ML-r2SCAN gives Hf7ZnGa7Ir15 [I422] a bulk elastic modulus of 237 GPa.
ML-r2SCAN predicts that Cu2MnTiS4 [I-42m] has a hole effective mass of 2.33 m_0.